Output of a DFT surrogate for possibly hypothetical materials

When rutile-structured SnO2(110) covered by Sr(001) is calculated with ML-r2SCAN+rVV10 with HSE06 band edges, the ΦBn is -0.70 eV.
We ran ML-r2SCAN+rVV10 with HSE06 band edges on Cd(0001) on HfO2(−111) (baddeleyite structure) and found that its ΦBn is 1.50 eV.
We ran ML-r2SCAN+rVV10 with HSE06 band edges on BaO-terminated cubic perovskite-structured BaSnO3(001) covered by Tl(0001) and found that its ΦBn is -0.14 eV.
We ran ML-r2SCAN+rVV10 with HSE06 band edges on W(110) on ZnF2(110) (rutile structure) and found that its ΦBn is 1.65 eV.
When berlinite-structured GaPO4(01−12) covered by Ru(0001) is calculated with ML-r2SCAN+rVV10 with HSE06 band edges, the ΦBn is 2.62 eV.
We ran ML-r2SCAN+rVV10 with HSE06 band edges on fluorite-structured ThO2(110) covered by Pd(111) and found that its ΦBn is 3.83 eV.
We ran ML-r2SCAN+rVV10 with HSE06 band edges on bismite-structured Bi2O3(010) covered by Re(0001) and found that its ΦBn is 1.08 eV.
We ran ML-r2SCAN+rVV10 with HSE06 band edges on In(101) on Ca-ended CaTiO3(010) (orthorhombic perovskite structure) and found that its ΦBn is 0.70 eV.
We ran ML-r2SCAN+rVV10 with HSE06 band edges on RuAl(110) on NaTaO3(120) (orthorhombic perovskite structure) and found that its ΦBn is 0.32 eV.
We ran ML-r2SCAN+rVV10 with HSE06 band edges on SiO2(001) (α-cristobalite type) covered by Ru(0001) and found that its ΦBn is 3.56 eV.
We ran ML-r2SCAN+rVV10 with HSE06 band edges on β-NaFeO2-structured LiGaO2(010) covered by Mo(110) and found that its ΦBn is 1.04 eV.
We ran ML-r2SCAN+rVV10 with HSE06 band edges on Cd(0001) on La2SiO5(100) (X1 oxyorthosilicate structure) and found that its ΦBn is 2.55 eV.
When berlinite-structured AlPO4(10−12) covered by Sn(100) is calculated with ML-r2SCAN+rVV10 with HSE06 band edges, the ΦBn is 2.65 eV.
We ran ML-r2SCAN+rVV10 with HSE06 band edges on rhombohedral oxyfluoride-structured YOF(0001) covered by Ag(111) and found that its ΦBn is 3.15 eV.
We ran ML-r2SCAN+rVV10 with HSE06 band edges on TiAl(101) on PbF2(111) (fluorite structure) and found that its ΦBn is 1.94 eV.
We ran ML-r2SCAN+rVV10 with HSE06 band edges on rhombohedral oxyfluoride-structured YOF(0001) covered by Re(0001) and found that its ΦBn is 2.97 eV.
We ran ML-r2SCAN+rVV10 with HSE06 band edges on lithium niobate-structured LiNbO3(11−20) covered by Ba(110) and found that its ΦBn is 0.42 eV.
We ran ML-r2SCAN+rVV10 with HSE06 band edges on NiAl(110) on MgGa2O4(001) (spinel structure) and found that its ΦBn is 1.26 eV.
When rock salt-structured KCl(001) covered by In(101) is calculated with ML-r2SCAN+rVV10 with HSE06 band edges, the ΦBn is 2.68 eV.
When rock salt-structured KCl(001) covered by W(110) is calculated with ML-r2SCAN+rVV10 with HSE06 band edges, the ΦBn is 2.47 eV.
When Ga2O3(010) (β-gallia type) covered by Ru(0001) is calculated with ML-r2SCAN+rVV10 with HSE06 band edges, the ΦBn is 1.14 eV.
When Zr-terminated orthorhombic perovskite-structured SrZrO3(010) covered by Nb(110) is calculated with ML-r2SCAN+rVV10 with HSE06 band edges, the ΦBn is 1.31 eV.
When matlockite-structured LaOBr(001) covered by Sn(100) is calculated with ML-r2SCAN+rVV10 with HSE06 band edges, the ΦBn is 1.50 eV.
When Pd(111) on NaTaO3(120) (orthorhombic perovskite structure) is calculated with ML-r2SCAN+rVV10 with HSE06 band edges, the ΦBn is 0.85 eV.
When SiO2(110) (rutile type) covered by Sc(0001) is calculated with ML-r2SCAN+rVV10 with HSE06 band edges, the ΦBn is 3.00 eV.
We ran ML-r2SCAN+rVV10 with HSE06 band edges on Ca-terminated orthorhombic perovskite-structured CaTiO3(010) covered by CuPd(110) and found that its ΦBn is 1.50 eV.
When Zn(0001) on TiO2-ended SrTiO3(001) (cubic perovskite structure) is calculated with ML-r2SCAN+rVV10 with HSE06 band edges, the ΦBn is 0.25 eV.
We ran ML-r2SCAN+rVV10 with HSE06 band edges on TiO2-terminated cubic perovskite-structured BaTiO3(001) covered by NiAl(110) and found that its ΦBn is -0.04 eV.
When wolframite-structured MgWO4(−111) covered by CoAl(110) is calculated with ML-r2SCAN+rVV10 with HSE06 band edges, the ΦBn is 0.79 eV.
We ran ML-r2SCAN+rVV10 with HSE06 band edges on monoclinic tungsten trioxide-structured WO3(−101) covered by RuAl(110) and found that its ΦBn is -0.04 eV.
When SiO2(100) (rutile type) covered by Cu(111) is calculated with ML-r2SCAN+rVV10 with HSE06 band edges, the ΦBn is 2.47 eV.
We ran ML-r2SCAN+rVV10 with HSE06 band edges on Ca-terminated orthorhombic perovskite-structured CaSnO3(010) covered by Sb(0001) and found that its ΦBn is 1.58 eV.